Wherever a method is named below, the value is a machine-learned estimate of what it would give, not a calculation or measurement. Some random noise has been added.

The ML-DFT-HSE06 result for the binding energy E<sub>b</sub> (neutral pair from neutral constituents, positive = bound) of the barium–boron complex (Ba<sub>Zr</sub>–B<sub>Zr</sub>) in HfZrO<sub>4</sub> (Pc, long-range-ordered alloy) is 0.44 eV.
In the case of interstitial Au next to interstitial Fe in BN (F-43m), the binding energy E_b (neutral defects, positive if bound) from ML-DFT-HSE06 is 2.8 eV.
According to ML-DFT-HSE06, the binding energy of the complex for neutral defects (positive means attraction) for a Bi substitutional on As adjacent to a Cr substitutional on Ga in gallium arsenide (GaAs) equals about -0.10 eV.
ML-DFT-HSE06 predicts the binding energy (positive if they attract) (between neutral defects) for Ni on Ti's site next to Sn on Ti's site in tetragonal SrTiO3 (I4/mcm) to be -0.1 eV.
What does ML-DFT-HSE06 give for the binding energy (neutral pair from neutral constituents, energy cost of separating the pair) of the iron-phosphorus pair (Fe_i–P_O) in Si2N2O (disilicon dinitride oxide) (#36)? 5.0 eV.
For reference, the ML-DFT-HSE06 complex binding energy for neutral defects (positive if bound) for the F–F complex (F_C–F_C) in 3C-SiC (No. 216) is about 2.1 eV.
The ML-DFT-HSE06 value of the pair binding energy (positive means attraction) for neutral defects for the complex formed by N on the O site and the C interstitial in zircon (ZrSiO4) is 3.0 eV.
The ML-DFT-HSE06 prediction for the complex binding energy (neutral defects, positive means attraction) of the C–Br complex (Cᵢ–Br_O) in rock-salt MgO is 3.53 eV.
For a pair made of an interstitial zinc atom and rhenium on the boron site in h-boron nitride (P6_3/mmc, hexagonal), ML-DFT-HSE06 gives the binding energy Eb for neutral pair from neutral constituents (positive if bound) as about 3.52 eV.
Turning to interstitial niobium paired with sulfur substituting for oxygen in magnesium oxide (MgO) (Fm-3m, cubic), the ML-DFT-HSE06 complex binding energy (positive = bound) for neutral defects amounts to about 0.80 eV.
The binding energy E<sub>b</sub> (positive means attraction) for neutral defects obtained with ML-DFT-HSE06 for a Co dopant on a Mg site next to a Cl dopant on an O site in magnesia is 2.2 eV.
The ML-DFT-HSE06 result for the E_bind (energy cost of separating the pair) for neutral defects of a Pd interstitial complexed with a Cl dopant on an O site in ceria (CeO2) (Fm-3m, no. 225) is 0.2 eV.
According to ML-DFT-HSE06, the binding energy Eb for neutral defects (positive if bound) for Ge at the Si position complexed with the W interstitial in zinc-blende carborundum equals 0.8 eV.
